Q: What does ML-BEEF-vdW, on RPBE's structures give for Hf5Ir3(101) [I4/mcm, tetragonal]?
A: The adsorption energy of H by BEEF-vdW is -0.9 eV.